# Estimates from a network trained on simulations (not simulated directly)

With ML-r²SCAN, we obtain for RhPt$_{2}$CuCaSr [No. 164] a states at Fermi level with spin-orbit coupling of 0.47 per eV per atom. With ML-r²SCAN, we obtain for In$_{8}$Pt$_{2}$Co [No. 71] a states at Fermi level with spin-orbit coupling of 0.33 per eV per atom. With ML-r²SCAN, we obtain for PdLa$_{4}$Sb [No. 2] a states at Fermi level with spin-orbit coupling of 0.8 per eV per atom. Calculations on Pt$_{4}$RhAl [No. 12] with ML-r²SCAN yield a states at Fermi level with spin-orbit coupling of 0.9 per eV per atom. Calculations on Sc$_{6}$AuRu$_{5}$ [No. 139] with ML-r²SCAN yield a states at Fermi level with spin-orbit coupling of 0.47 per eV per atom. Calculations on MnSeS$_{2}$ [No. 10] with ML-r²SCAN+rVV10 yield a states at Fermi level with spin-orbit coupling of 0.12 per eV per atom. Calculations on Pt$_{5}$SiSb [No. 123] with ML-r²SCAN yield a states at Fermi level with spin-orbit coupling of 0.49 per eV per atom. With ML-r²SCAN, we obtain for Al$_{8}$Ag$_{4}$Au$_{3}$ [No. 225] a states at Fermi level with spin-orbit coupling of 0.20 per eV per atom. With ML-r²SCAN, we obtain for Ga$_{2}$Pd$_{6}$Mg$_{3}$Sb [No. 139] a states at Fermi level with spin-orbit coupling of 0.34 per eV per atom. Calculations on SnCd$_{12}$Mg$_{3}$ [No. 127] with ML-r²SCAN yield a states at Fermi level with spin-orbit coupling of 0.34 per eV per atom. With ML-r²SCAN, we obtain for VGa [No. 74] a states at Fermi level with spin-orbit coupling of 0.40 per eV per atom. With ML-r²SCAN, we obtain for Zn$_{4}$Pd$_{3}$MgSr$_{2}$ [No. 115] a states at Fermi level with spin-orbit coupling of 0.42 per eV per atom. With ML-r²SCAN, we obtain for Ta2Ru5P [Pbam] a states at Fermi level with spin-orbit coupling of 0.36 per eV per atom. With ML-r²SCAN+rVV10, we obtain for GaLa$_{6}$Te$_{3}$S$_{2}$ [No. 12] a states at Fermi level with spin-orbit coupling of 0.48 per eV per atom. With ML-r²SCAN+rVV10, we obtain for SrCa6Cu4Pt [P-1] a states at Fermi level with spin-orbit coupling of 0.59 per eV per atom. Calculations on ReTbB$_{4}$ [No. 55] with ML-r²SCAN yield a states at Fermi level with spin-orbit coupling of 0.23 per eV per atom. With ML-r²SCAN, we obtain for Rh$_{6}$Bi$_{16}$Fe$_{23}$Hf$_{6}$ [No. 6] a states at Fermi level with spin-orbit coupling of 0.52 per eV per atom. Calculations on CoSb$_{2}$Te$_{5}$ [No. 147] with ML-r²SCAN+rVV10 yield a states at Fermi level with spin-orbit coupling of 0.30 per eV per atom. Calculations on InCu$_{6}$Sb [No. 123] with ML-r²SCAN yield a states at Fermi level with spin-orbit coupling of 0.26 per eV per atom. With ML-r²SCAN, we obtain for GaCaN [No. 129] a states at Fermi level with spin-orbit coupling of 0.14 per eV per atom. With ML-r²SCAN, we obtain for Rh2GaCa [P4/mmm] a states at Fermi level with spin-orbit coupling of 0.36 per eV per atom. Calculations on Ga4CuGe8Bi10As5Au2 [Pm] with ML-r²SCAN+rVV10 yield a states at Fermi level with spin-orbit coupling of 0.20 per eV per atom. With ML-r²SCAN, we obtain for Li$_{2}$RuY$_{2}$ [No. 71] a states at Fermi level with spin-orbit coupling of 0.59 per eV per atom. With ML-r²SCAN, we obtain for Sn$_{2}$Ca$_{6}$Sb [No. 12] a states at Fermi level with spin-orbit coupling of 0.23 per eV per atom. Calculations on AuCo$_{8}$Al$_{3}$Sr$_{8}$ [No. 1] with ML-r²SCAN yield a states at Fermi level with spin-orbit coupling of 0.48 per eV per atom. With ML-r²SCAN, we obtain for La24Mn4Ru2Pt9 [P4/m] a states at Fermi level with spin-orbit coupling of 0.8 per eV per atom. Calculations on TaTi$_{3}$Sc$_{3}$C$_{8}$ [No. 166] with ML-r²SCAN yield a states at Fermi level with spin-orbit coupling of 0.23 per eV per atom. With ML-r²SCAN, we obtain for BeRuCoP [No. 4] a states at Fermi level with spin-orbit coupling of 0.35 per eV per atom. With ML-r²SCAN, we obtain for Sn$_{3}$Pd$_{2}$PtSc$_{3}$ [No. 189] a states at Fermi level with spin-orbit coupling of 0.27 per eV per atom. Calculations on F6Au2Bi [Pnnm] with ML-r²SCAN yield a states at Fermi level with spin-orbit coupling of 0.20 per eV per atom. Calculations on Cu$_{3}$Rh$_{4}$MgSr$_{2}$ [No. 115] with ML-r²SCAN yield a states at Fermi level with spin-orbit coupling of 0.64 per eV per atom. With ML-r²SCAN, we obtain for AuInZr$_{6}$ [No. 19] a states at Fermi level with spin-orbit coupling of 0.9 per eV per atom.